Estimated by a model fitted to DFT

{"compound": "monoclinic HfO2", "space_group": "P21/c", "system": "S on O's site next to interstitial Na", "method": "estimated HSE06 hybrid DFT", "binding energy (positive if they attract) (S_O(0) + Na_i(0) → S_O–Na_i(0)) [eV]": 0.34}
{"compound": "wurtzite GaN", "space_group": "P63mc", "system": "Ca on Ga's site next to La on Ga's site", "method": "estimated HSE06 hybrid DFT", "binding energy (positive if they attract) (Ca_Ga(-1) + La_Ga(0) → Ca_Ga–La_Ga(-1)) [eV]": -0.03}
{"compound": "InGaZnO4", "space_group": "P2/m", "system": "N–Cr complex (N_i–Cr_i), alloy with ordered site occupancy", "method": "ML-estimated HSE06 hybrid DFT", "remark": "shallow levels aren't counted", "transition level below conduction band (+1/0) [eV]": 0.48}
{"compound": "hexagonal BN", "system": "vacancy–Ag complex (Vac_B–Ag_B)", "method": "estimated HSE06 hybrid DFT", "remark": "shallow levels aren't counted", "transition level above valence band (-2/-3) [eV]": 4.61}
{"compound": "alpha-SnO", "space_group": "P4/nmm", "system": "Hf–Al complex (Hf_Sn–Al_Sn)", "method": "ML-predicted HSE06 hybrid DFT", "binding energy (positive if they attract) (between neutral defects) [eV]": 0.04}
{"compound": "α-Al2O3", "space_group": "R-3c", "system": "Fe–Cl complex (Fe_Al–Cl_O)", "method": "ML-estimated HSE06 hybrid DFT", "binding energy (positive if they attract) (Cl_O(-1) + Fe_Al(-1) → Cl_O–Fe_Al(-2)) [eV]": 1.78}
{"compound": "HfSiO4", "space_group": "I41/amd", "system": "interstitial Ta diffusion, zircon-type, charge state +4", "method": "ML-predicted r2SCAN meta-GGA", "migration barrier [eV]": 0.85}
{"compound": "beta-Ga2O3", "system": "Si–Ag complex (Si_Ga–Ag_Ga)", "method": "ML-predicted HSE06 hybrid DFT", "remark": "shallow levels aren't counted", "transition level below conduction band (+1/0) [eV]": 3}
{"compound": "zinc blende GaP", "space_group": "F-43m", "system": "Mg–Ca complex (Mg_Ga–Ca_Ga)", "method": "ML-HSE06 hybrid DFT", "remark": "shallow levels aren't counted", "transition level above valence band (0/-1) [eV]": 0.09}
{"compound": "alpha-quartz GeO2", "space_group": "P3121", "system": "B on Ge's site next to Cd on Ge's site", "method": "ML-estimated HSE06 hybrid DFT", "remark": "shallow levels aren't counted", "transition level above valence band (-1/-2) [eV]": 2.79}
{"compound": "AlN", "space_group": "P63mc", "system": "interstitial P diffusion, wurtzite, charge state +1", "method": "ML-estimated r2SCAN meta-GGA", "migration barrier [eV]": 1.24}
{"compound": "ZnTe", "space_group": "F-43m", "system": "interstitial Ta diffusion, zinc-blende, charge state +2", "method": "ML-predicted HSE06 hybrid DFT", "migration barrier [eV]": 1.64}
{"compound": "SiC", "space_group": "F-43m", "system": "Ta migration by the interstitial mechanism, 3C, charge +2", "method": "ML-r2SCAN meta-GGA", "migration barrier [eV]": 1.84}
{"compound": "rutile SnO2", "space_group": "P42/mnm", "system": "C–F complex (C_i–F_O)", "method": "surrogate HSE06 hybrid DFT", "binding energy (positive if they attract) (between neutral defects) [eV]": 0.52}
{"compound": "hexagonal La2O3", "space_group": "P-3m1", "system": "C on La's site next to interstitial Co", "method": "surrogate HSE06 hybrid DFT", "binding energy (positive if they attract) (between neutral defects) [eV]": 2.63}
{"compound": "low quartz (SiO2)", "system": "N–vacancy complex (N_i–Vac_Si)", "method": "estimated HSE06 hybrid DFT", "remark": "shallow levels aren't counted", "transition level above valence band (+1/0) [eV]": 2.67}
{"compound": "wurtzite ZnO", "system": "P–As complex (P_O–As_O)", "method": "estimated HSE06 hybrid DFT", "binding energy (positive if they attract) (As_O(0) + P_O(+1) → As_O–P_O(+1)) [eV]": 1.7}
{"compound": "Y3Al5O12", "space_group": "Ia-3d", "system": "interstitial S diffusion, garnet, charge state 0", "method": "estimated r2SCAN meta-GGA", "migration barrier [eV]": 0.64}
{"compound": "monoclinic ZrO2", "space_group": "P21/c", "system": "interstitial C next to interstitial Co", "method": "ML-estimated HSE06 hybrid DFT", "remark": "shallow levels aren't counted", "transition level below conduction band (+7/+6) [eV]": 4.55}
{"compound": "HfZrO4", "space_group": "Pc", "system": "Zn–C complex (Zn_Hf–C_O), alloy with ordered site occupancy", "method": "ML-HSE06 hybrid DFT", "binding energy (positive if they attract) (C_O(+2) + Zn_Hf(-2) → C_O–Zn_Hf(0)) [eV]": 2.3}
{"compound": "2H-MoS2", "system": "Se–Sc complex (Se_S–Sc_Mo)", "method": "ML-predicted HSE06 hybrid DFT", "remark": "shallow levels aren't counted", "transition level above valence band (-1/-2) [eV]": 0.65}
{"compound": "C", "space_group": "Fd-3m", "system": "Na–C complex (Na_i–C_i)", "method": "estimated HSE06 hybrid DFT", "binding energy (positive if they attract) (between neutral defects) [eV]": 4.29}
{"compound": "cubic BAs", "space_group": "F-43m", "system": "Zr–Si complex (Zr_B–Si_As)", "method": "estimated HSE06 hybrid DFT", "binding energy (positive if they attract) (Si_As(-1) + Zr_B(+1) → Si_As–Zr_B(0)) [eV]": 0.58}
{"compound": "anatase (TiO2)", "system": "Mn–W complex (Mn_i–W_Ti)", "method": "ML-estimated HSE06 hybrid DFT", "binding energy (positive if they attract) (W_Ti(+1) + Mn_i(0) → W_Ti–Mn_i(+1)) [eV]": 0.33}
{"compound": "2H-WSe2", "space_group": "P63/mmc", "system": "Re on W's site next to interstitial N", "method": "ML-estimated HSE06 hybrid DFT", "binding energy (positive if they attract) (Re_W(+1) + N_i(0) → Re_W–N_i(+1)) [eV]": 0.32}
{"compound": "Ge-I", "system": "H–Pt complex (H_i–Pt_Ge)", "method": "estimated HSE06 hybrid DFT", "remark": "shallow levels aren't counted", "transition level below conduction band (+1/0) [eV]": 0.69}
{"compound": "Cu2O", "space_group": "Pn-3m", "system": "interstitial B diffusion, cuprite, charge state +3", "method": "estimated r2SCAN meta-GGA", "migration barrier [eV]": 1.03}
{"compound": "MgO", "space_group": "Fm-3m", "system": "La migration by the vacancy mechanism, rock-salt, on Mg's site, paired with a vacancy of Mg, charge -1", "method": "ML-r2SCAN meta-GGA", "migration barrier [eV]": 2.92}
{"compound": "2H-WS2", "space_group": "P63/mmc", "system": "I on S's site next to a vacancy of S", "method": "estimated HSE06 hybrid DFT", "binding energy (positive if they attract) (between neutral defects) [eV]": 1.12}
{"compound": "zinc blende ZnS", "system": "vacancy–Nb complex (Vac_S–Nb_Zn)", "method": "surrogate HSE06 hybrid DFT", "binding energy (positive if they attract) (Nb_Zn(+1) + v_S(0) → Nb_Zn–v_S(+1)) [eV]": 0.48}
{"compound": "c-Si", "system": "Mg–Al complex (Mg_Si–Al_Si)", "method": "ML-predicted HSE06 hybrid DFT", "binding energy (positive if they attract) (Al_Si(-1) + Mg_Si(+1) + h⁺ → Al_Si–Mg_Si(+1)) [eV]": 1.34}
{"compound": "Si2N2O", "space_group": "Cmc21", "system": "P–C complex (P_Si–C_O)", "method": "ML-HSE06 hybrid DFT", "binding energy (positive if they attract) (C_O(-1) + P_Si(+1) → C_O–P_Si(0)) [eV]": 1.93}